Rb2KPO4 in F-43m by ML-r²SCAN → shear modulus G 14.6 GPa
tetragonal CsInTe2 in P-4 by ML-r2SCAN+rVV10 → shear modulus G 7.5 GPa